Surrogate-model predictions for possibly hypothetical materials (not calculations):

At the ML-r²SCAN with HSE06 band edges level, a S vacancy (VS) in NbAgS3 (#62) (remark: further charges may be stable) shows an E(+/0) - E_VBM of 0.69 eV.